Estimates for ideal, clean interfaces

| Formula | Method | Remark | Result |
|---|---|---|---|
| HfH2(101) on In(101) | ML-r2SCAN+rVV10 | - | separation work 1.93 J m⁻² |
| cubic ZnS(110) on BaHfN2(001) | ML-r2SCAN+rVV10 | - | separation work 0.61 J m⁻² |
| La(111) on B-terminated aluminium diboride-type TiB2(0001) | ML-r2SCAN+rVV10 | this method has passed no lab check, and failed one on pairs that react | ideal work of separation (W_sep) 4.52 J m⁻² |
| Ca(100) on Pd(100) | ML-r2SCAN+rVV10 | - | separation work 3.36 J m⁻² |
| SrIn2O4(100) on AlAs(110) | ML-r2SCAN+rVV10 | - | separation work 1.75 J m⁻² |
| Ag(110) on AlInAs2(112) [zincblende (110)] | ML-r2SCAN+rVV10 | this method failed a lab check: work of separation | separation work 1.2 J m⁻² |
| Im-3m Li(110) on Pm-3m LuMg(100) | ML-r2SCAN+rVV10 | - | separation work 1.48 J m⁻² |
| FeSn(10-10) on PtIn2(111) | ML-r2SCAN+rVV10 | - | separation work 1.44 J m⁻² |
| CaCrO4(100) on MgF2(100) | ML-r2SCAN+rVV10 | - | separation work 0.34 J m⁻² |
| LaCd(100) on ZrS(001) | ML-r2SCAN+rVV10 | - | separation work 1.39 J m⁻² |
| I41/amd Sn(110) on Im-3m V(110) | ML-r2SCAN+rVV10 | - | separation work 2.83 J m⁻² |
| orthorhombic BiVO4(010) on BaSb2O6(10-11) | ML-r2SCAN+rVV10 | - | separation work 0.93 J m⁻² |